{"formula": "BO", "sg": "R-3m, #166", "xc": "ML-r2SCAN+rVV10", "incompressibility K [GPa]": 35}
{"formula": "I4_1/a SrWO4 (101)/I4/mmm Ba2PbO4 (001) stack", "xc": "ML-r2SCAN+rVV10", "interfacial dipole shift [eV]": 0.43}
{"formula": "AlRhRuY", "sg": "Pmmm, #47", "xc": "ML-r2SCAN", "shear-wave speed c_s [km s⁻¹]": 2.94}
{"formula": "P6_3mc AlN (0001)B/Pcca BiGaO3 (010) stack", "xc": "ML-r2SCAN+rVV10", "smallest cross-interface atomic separation [Å]": 1.78}